Surrogate-model predictions

Y3Al5O12 (Ia-3d), C migration by the vacancy mechanism, garnet, on O's site, paired with a vacancy of O, charge 0 / ML-predicted DFT-r2SCAN / migration barrier: 2.32 eV
monoclinic HfZrO4 (Pc, #7), substitutional La on the Zr site paired with substitutional Zn on the Zr site, atomically ordered alloy / estimated DFT-HSE06 (remark: shallow levels aren't counted) / transition level below conduction band (0/-1): 4.64 eV
cubic Sc2O3 (Ia-3, #206), substitutional As on the Sc site paired with substitutional Fe on the Sc site / ML-DFT-HSE06 / binding energy (positive if they attract) (As_Sc(0) + Fe_Sc(0) → As_Sc–Fe_Sc(0)): 0.34 eV
fluorite-type CaF2, Mo_i migration, +4 charge state / ML-predicted DFT-HSE06 / migration barrier: 2.47 eV
rhombohedral YOF, Br_i migration, +1 charge state / estimated DFT-HSE06 / migration barrier: 1.31 eV
zircon-type HfSiO4, Mo_i migration, +3 charge state / ML-DFT-r2SCAN / migration barrier: 1.17 eV
m-ZrO2, substitutional Mo on the Zr site paired with a Cu interstitial / surrogate DFT-HSE06 (remark: shallow levels aren't counted) / transition level above valence band (+4/+3): 1.79 eV
AlN, substitutional As on the N site paired with substitutional B on the Al site / estimated DFT-HSE06 / binding energy (positive if they attract) (between neutral defects): 1.19 eV
monoclinic HfO2 (P21/c), F on O's site next to Li on Hf's site / ML-predicted DFT-HSE06 (remark: shallow levels aren't counted) / transition level above valence band (0/-2): 1.5 eV
monoclinic InGaZnO4 (P2/m, #10), substitutional La on the Zn site paired with substitutional Mg on the Ga site, atomically ordered alloy / ML-DFT-HSE06 (remark: shallow levels aren't counted) / transition level above valence band (+1/0): 0.15 eV
GaP, substitutional Cu on the Ga site paired with substitutional Sr on the Ga site / surrogate DFT-HSE06 (remark: shallow levels aren't counted) / transition level above valence band (-2/-3): 1.28 eV
InP, substitutional W on the In site paired with a H interstitial / estimated DFT-HSE06 / binding energy (positive if they attract) (W_In(0) + H_i(+1) → W_In–H_i(+1)): 0.93 eV
alpha-Al2O3 (R-3c), S on O's site next to interstitial Na / surrogate DFT-HSE06 (remark: shallow levels aren't counted) / transition level above valence band (+5/+3): 0.18 eV
2H-MoS2 (P63/mmc), Zn on Mo's site next to interstitial Ni / ML-DFT-HSE06 (remark: shallow levels aren't counted) / transition level above valence band (-1/-2): 0.82 eV
rhombohedral LaAlO3, substitutional In on the La site paired with a F interstitial / surrogate DFT-HSE06 / binding energy (positive if they attract) (In_La(0) + F_i(-1) → In_La–F_i(-1)): 0.27 eV
Si, substitutional Ni paired with substitutional P / surrogate DFT-HSE06 / binding energy (positive if they attract) (Ni_Si(-1) + P_Si(+1) → Ni_Si–P_Si(0)): 0.83 eV
cubic BN, substitutional F on the N site paired with a H interstitial / ML-estimated DFT-HSE06 / binding energy (positive if they attract) (Fermi level at the conduction band's bottom): 1.55 eV
rutile SnO2 (P4_2/mnm, #136), substitutional As on the Sn site paired with a Mn interstitial / ML-estimated DFT-HSE06 (remark: shallow levels aren't counted) / transition level above valence band (+2/+1): 2.12 eV
CuAu-I ordered InGaAs2, substitutional C on the In site paired with substitutional Re on the In site, atomically ordered alloy / surrogate DFT-HSE06 (remark: shallow levels aren't counted) / transition level above valence band (+2/+1): 0.36 eV
β-Ga2O3 (C2/m), Mg on Ga's site next to interstitial C / ML-estimated DFT-HSE06 (remark: shallow levels aren't counted) / transition level above valence band (+1/0): 2.86 eV
alpha-quartz GeO2, substitutional Se on the O site paired with an O vacancy / estimated DFT-HSE06 / binding energy (positive if they attract) (Se_O(0) + v_O(0) → Se_O–v_O(0)): 0.6 eV
bixbyite In2O3 (Ia-3), Sn on In's site next to interstitial In / ML-predicted DFT-HSE06 (remark: shallow levels aren't counted) / transition level above valence band (+4/+2): 2.02 eV
anatase TiO2 (I41/amd), Cl on O's site next to Y on Ti's site / ML-DFT-HSE06 (remark: shallow levels aren't counted) / transition level above valence band (+6/+2): 0.85 eV
zinc-blende ZnSe (F-43m), Ga on Zn's site next to interstitial Fe / surrogate DFT-HSE06 (remark: shallow levels aren't counted) / transition level above valence band (+1/-1): 2.34 eV